The numbers that follow are not calculations or measurements: all are machine-learned estimates of what the specified method would give. Some random noise has been added.

The entry for Ir(111) deposited over 4.5e14 Mg atoms per square centimetre on ZrO2(-111) (baddeleyite structure) (remark: not checked against measurements) records the ML-estimated r2SCAN relaxed work of separation (cost per unit area of detaching the film, with the impurity on the more favourable face) as 1.2 J/m2.
Checked the ML-estimated r2SCAN+rVV10 relaxed separation energy per unit area for Cr(110) on bixbyite-type Y2O3(110) with N at 1/2 monolayer coverage where the two meet (remark: this method failed a lab check: a work of adhesion's change between two substrates) and got 1.0 J/m2.
Question: For Cu(111)/B2O3(01-11) (trigonal boria structure) with an amount of Si equivalent to 1/4 ML between film and substrate (remark: this method failed a lab check: a work of adhesion's change between two substrates), what is the relaxed work of separation (impurity left on the energetically preferred surface) in ML-estimated r2SCAN+rVV10? Answer: 0.26 J/m2.
For the relaxed film-substrate work of separation of a layer of In(101) on a substrate of fluorite-type CeO2(111) with N at a coverage of 0.56 ML sandwiched between them (remark: not checked against measurements), ML-estimated r2SCAN yields 0.85 J/m².
The relaxed adhesion energy (work per area to split the interface, minimized over which surface keeps the impurity) for the Pd(001)/fluorite-type CdF2(111) junction incorporating 4.0e14 atoms/cm² of Cl (remark: not checked against measurements), according to ML-estimated r2SCAN, is 0.1 J/m².
When ZrO2(-111) (baddeleyite structure) covered first with 11.3 atoms of Cl per square nanometre and then with TiN(001) (remark: not checked against measurements) is treated with ML-estimated r2SCAN, the relaxed separation energy per unit area is 0.3 J/m².
If ML-estimated r2SCAN is used for a layer of Cr(110) on a substrate of sinoite-type Si2N2O(110) with 4.0 atoms of Zr per square nanometre sandwiched between them (remark: not checked against measurements), the resulting relaxed work of adhesion is 2.9 J/m².
Property: impurity-modified work of separation; system: the Cd(0001)/HfO2(110) (polar orthorhombic hafnia structure) interface after the addition of O impurities at 4.8e14 cm⁻² (remark: not checked against measurements); ML-estimated r2SCAN value: 1.5 J/m2.
For reference, the ML-estimated r2SCAN relaxed separation energy per unit area for a layer of Au(001) on a substrate of rhenium diboride-type ReB2(10-10) with 0.50 ML of H sandwiched between them (remark: not checked against measurements) is about 1.7 J/m2.
The ML-estimated r2SCAN data give the interfacial work of separation (both surfaces relaxed, impurity retained by the one that binds it more strongly) for the Ir(111)/Ti-ended 211 MAX-type Ti2AlN(0001) boundary decorated with H at 3/4 monolayer coverage (remark: not checked against measurements) as about 2.2 J/m2.
